Estimated by a model fitted to DFT

Task: estimate the ML-estimated HSE06 result for interstitial Cu next to interstitial Li in diamond cubic Si (Fd-3m) (remark: shallow levels aren't counted).
Answer: transition level above valence band (+2/+1) 0.6 eV

Q: What does ML-HSE06 give for Te on O's site next to a vacancy of O in monoclinic HfO2 (P21/c) (remark: shallow levels aren't counted)?
A: The transition level above valence band (+6/+4) is 0.67 eV.

Task: estimate the ML-estimated r2SCAN result for vacancy-mediated vanadium diffusion on the Pt sublattice in fcc platinum.
Answer: migration barrier 1.19 eV

Task: estimate the ML-HSE06 result for Se on Ge's site next to Te on Ge's site in diamond-cubic Ge (Fd-3m).
Answer: binding energy (positive if they attract) (Se_Ge(+2) + Te_Ge(+2) + 3 e⁻ → Se_Ge–Te_Ge(+1)) 0.42 eV

Q: What does surrogate HSE06 give for W migration by the interstitial mechanism in MoS2 (P63/mmc) (bulk 2H, charge +2)?
A: The migration barrier is 1.38 eV.

Task: estimate the ML-HSE06 result for the S$_\text{O}$–Na$_\text{Ti}$ pair in tetragonal STO (I4/mcm, tetragonal).
Answer: binding energy (positive if they attract) (between neutral defects) 2.38 eV

Task: estimate the estimated r2SCAN result for Si migration by the interstitial mechanism in ZnTe (F-43m) (zinc-blende, charge 0).
Answer: migration barrier 0.59 eV

Q: What does estimated HSE06 give for the Na$_\text{i}$–Ti$_\text{Ga}$ pair in alpha-gallium(III) nitride (remark: shallow levels aren't counted)?
A: The transition level below conduction band (+2/+1) is 0.87 eV.

Task: estimate the estimated HSE06 result for the F$_\text{i}$–Ca$_\text{Si}$ pair in α-quartz silicon dioxide (P3$_{2}$21, trigonal).
Answer: binding energy (positive if they attract) (between neutral defects) 1.97 eV

Q: What does ML-predicted HSE06 give for W on Hf's site next to a vacancy of Hf in HfZrO4 (Pc) (an ordered alloy)?
A: The binding energy (positive if they attract) (W_Hf(0) + v_Hf(-4) → W_Hf–v_Hf(-4)) is 0.17 eV.

Q: What does estimated r2SCAN give for Ni interstitial migration in tetragonal zirconium dioxide (charge state 0)?
A: The migration barrier is 1.19 eV.

Q: What does estimated HSE06 give for the Cr$_\text{i}$–In$_\text{Zn}$ pair in zincite (zinc(II) oxide)?
A: The binding energy (positive if they attract) (In_Zn(+1) + Cr_i(+3) → In_Zn–Cr_i(+4)) is -1.59 eV.